| compound | functional | remark | n-type Schottky barrier [eV] |
|---|---|---|---|
| P63/mmc NiSb(10-11) on P63/mmc GaS(0001) | ML-r2SCAN+rVV10 with HSE06 band edges | this method failed a lab check | 0.46 |
| trichromium silicide (110) [Pm3̄n]/AlInAs₂(100) [P4̄m2] [zincblende (110)] interface | ML-r2SCAN+rVV10 with HSE06 band edges | this method failed a lab check | 0.56 |
| aluminum(100) [Fm3̄m]/strontium fluoride (110) [Fm3̄m] interface, coincidence cell 2 | ML-r2SCAN+rVV10 with HSE06 band edges | this method failed a lab check | 2.55 |
| tungsten diboride (0001) [P6₃/mmc]/germanium(110) [Fd3̄m] interface | ML-r2SCAN+rVV10 with HSE06 band edges | this method failed a lab check | 0.53 |
| carbon(0001) [P6₃/mmc]/aluminum phosphide (100) [F4̄3m] interface | ML-r2SCAN+rVV10 with HSE06 band edges | this method failed a lab check | 1.20 |
| zirconium disilicide (010) [Cmcm]/zinc tin antimonide (110) [I4̄2d] interface | ML-r2SCAN+rVV10 with HSE06 band edges | this method failed a lab check | 0.36 |
| niobium(110) [Im3̄m]/LaSb₅O₁₂(101̄4) [R3̄m] interface | ML-r2SCAN+rVV10 with HSE06 band edges | this method failed a lab check | 0.99 |
| FeCo(110) [Pm3̄m]/silver indium selenide (110) [I4̄2d] interface | ML-r2SCAN+rVV10 with HSE06 band edges | this method failed a lab check | -0.45 |
| titanium nitride (100) [Fm3̄m]/Cu₂MgSiSe₄(010) [Pmn2₁] interface | ML-r2SCAN+rVV10 with HSE06 band edges | this method failed a lab check | 0.29 |
| ruthenium dioxide (100) [P4₂/mnm]/neodymium phosphate (001) [P2₁/c] interface | ML-r2SCAN+rVV10 with HSE06 band edges | this method failed a lab check; 4f levels left out | 4.74 |
| thorium monotelluride (100) [Pm3̄m]/gold(III) oxide (010) [Fdd2] interface | ML-r2SCAN+rVV10 with HSE06 band edges | this method failed a lab check | 1.09 |
| HfRu(100) [Pm3̄m]/calcium hydride (011) [Pnma] interface | ML-r2SCAN+rVV10 with HSE06 band edges | this method failed a lab check | 0.95 |
| MgPd(100) [Pm3̄m]/zinc indium selenide (100) [I4̄] interface | ML-r2SCAN+rVV10 with HSE06 band edges | this method failed a lab check | 0.52 |
| aluminum(110) [Fm3̄m]/neodymium disulfide (100) [P2₁/c] interface | ML-r2SCAN+rVV10 with HSE06 band edges | this method failed a lab check; 4f levels left out | -0.38 |
| Cu₃Au(110) [Pm3̄m]/lanthanum oxide (0001) [P3̄m1] interface | ML-r2SCAN+rVV10 with HSE06 band edges | this method failed a lab check | 2.10 |
| Fm-3m Pt(111) on C2/c MgGeO3(110) | ML-r2SCAN+rVV10 with HSE06 band edges | this method failed a lab check | 1.29 |